ML estimates:

We ran ML-r²SCAN on Pt2SnSb (space group Pmma) and found that its reflectivity at 450 nm is 53.9 %.

We ran ML-r²SCAN on Y2Cr4Se2SO18 (space group Ibam) and found that its F_vib including zero-point energy at 1000 K is -179 meV atom⁻¹.

We ran ML-r²SCAN on Sm3U2Si2 (space group Cmcm) and found that its width of the hyperbolic region is 0.000 eV.

When Ge12H26Br2N2O4Pd (space group P-1) is calculated with ML-r2SCAN+rVV10 shifted to the HSE06 gap, the absorption threshold for vertical transitions at α = 1 μm⁻¹ is 3.58 eV.

We ran ML-r²SCAN on URhZn5 (space group P4/mmm) and found that its speed of longitudinal sound waves is 4.24 km/s.

We ran ML-r²SCAN on Au5Ti (space group P4/mmm) and found that its maximum ρλ over the transport axes is 18.0 ×10⁻¹⁶ Ω m².

We ran ML-r²SCAN on YRuGa2 (space group Cmcm) and found that its volume is 18.3 Å3/atom.

When the Li3Sb (110) (Fm-3m)/BiVO4 (010) (Pbcn) heterointerface is calculated with ML-r2SCAN+rVV10 with HSE06 band edges, the electron barrier from the substrate into the film is 0.87 eV.

When Zn10H12I8B2Te (space group C2/c) is calculated with ML-r2SCAN+rVV10, the density of states effective mass for electrons is 0.97 mₑ.

When CaFe2Sb2(VO4)6 (space group R-3) is calculated with ML-r2SCAN+U, the F_vib including zero-point energy at 200 K is 63.5 meV atom⁻¹.

We ran ML-r²SCAN on Na2LiAgTeS (space group Ibam) and found that its hole effective mass along the c axis is 0.97 mₑ.

When Sn2TaSb (space group R-3m) is calculated with ML-r2SCAN+rVV10, the ratio of bulk to shear moduli (K/G) is 1.94.

We ran ML-r²SCAN on C38H20Cl4O2 (space group P-1) and found that its r²SCAN energy gap without spin-orbit interaction is 1.78 eV.

When YPt5 (space group P6/mmm) is calculated with ML-r²SCAN (remark: probably metallic, and in good metals electrons carry most of the heat), the minimum lattice thermal conductivity κ_min is 0.718 W m⁻¹ K⁻¹.

We ran ML-r2SCAN+SOC on KCaSiO3(OH) (space group P21) and found that its spin-splitting energy ΔE (CB) is 0.0 meV.

When Ra2Fe2AlF11 (space group P32) is calculated with ML-r2SCAN+U shifted to the HSE06 gap, the absorption coefficient at 589 nm from direct transitions is 0.0 per μm.

When Er2V3Si5 (space group P4/mnc) is calculated with ML-r²SCAN, the average interband ε₂ between 800 and 2500 nm is 32.7.

We ran ML-r2SCAN+rVV10 on Ga2O3 (100) (C2/m) with a CaGa2As2 (10-14) (R-3m) overlayer, fit 2 and found that its shortest distance across the interface is 2.14 Å.

When Ac3LaTh12Ru16 (space group P-4m2) is calculated with ML-r²SCAN, the interband part of Im ε(ω) at a photon energy of 2 eV is 23.3.

We ran ML-r²SCAN on KRbZn4CuPS8 (space group Pmn21) and found that its hole effective mass along the c axis is 4.7 mₑ.

When Ca9Al6Cu2As20P12 (space group Pmn21) is calculated with ML-r²SCAN, the minimum lattice thermal conductivity κ_min is 0.748 W m⁻¹ K⁻¹.

We ran ML-r2SCAN+rVV10 on NaMgI3 (space group P63/mmc) and found that its energy of zero-point lattice vibrations is 19.2 meV atom⁻¹.

We ran ML-r²SCAN on Ag3Au2Sn (space group Fddd) and found that its reflectivity at 650 nm is 77.3 %.

We ran ML-r²SCAN on Sc2Zn (space group I4/mmm) and found that its Fermi-surface rms average of vF is 3.32 ×10⁵ m/s.

We ran ML-r²SCAN on Sn3Al (space group Pm-3m) and found that its width of the largest phonon bandgap is 20 cm^-1.

We ran ML-r²SCAN on Al2CBr (space group P63/mmc) and found that its wavelength of the dip in R(λ) is 506 nm.

We ran ML-r2SCAN with HSE06 band edges on Nb3In on top of c-BN (001) (remark: this method failed a lab check) and found that its hole Schottky barrier is 2.55 eV.

We ran ML-r²SCAN on the (001) face of CoCdGe (space group P4/nmm) and found that its isotropic surface stress f (tensile positive) is 0.96 N/m.

When Th3Pd3Zr4Pt7Au3Pb7Sn3 (space group R3m) is calculated with ML-r2SCAN+rVV10, the crystal density is 12.7 g/cm³.

When LaGa2Al2 (space group I4/mmm) is calculated with ML-r²SCAN, the Fermi-surface rms average of vF is 7.16 ×10⁵ m/s.

When Ba4InWSb2 (space group I4/mmm) is calculated with ML-r²SCAN, the interband part of Im ε(ω) at a photon energy of 1 eV is 8.9.

We ran ML-r2SCAN+U on MgCo2O4 (space group Cm) and found that its energy of zero-point lattice vibrations is 82 meV atom⁻¹.